Machine-learning estimates, not calculations

Pm-3m CoAl(111) on P-3m1 Zr5Te6(10-10) / ML-r2SCAN+rVV10 / separation work: 3.34 J m-2